rhombohedral KBa3TaO6 (R-3c), 300 K
functional: ML-r²SCAN
isotopically pure lattice thermal conductivity: 3.04 W/(m K)

NbSn2/Ge (111) Schottky contact
functional: ML-r2SCAN with HSE06 band edges
remark: this method failed a lab check
electron barrier: 0.64 eV

A15 W, isolated Pd impurity
functional: ML-r²SCAN
heat of solution from its element: 0.66 eV

orthorhombic GeTaS4 (Imm2)
functional: ML-r2SCAN+rVV10
plasma frequency: 2.65 eV